Estimated by a model fitted to DFT

[surrogate HSE06] o-hafnium oxide (space group #29), pair made of an O-on-Hf antisite defect and substitutional La on the Hf site: binding energy (positive if they attract) (La_Hf(-1) + O_Hf(+1) → La_Hf–O_Hf(0)) = 1.04 eV
[estimated HSE06] 4H-silicon carbide, pair made of substitutional Sc on the C site and substitutional Au on the Si site: binding energy (positive if they attract) (Au_Si(-1) + Sc_C(0) → Au_Si–Sc_C(-1)) = 2.43 eV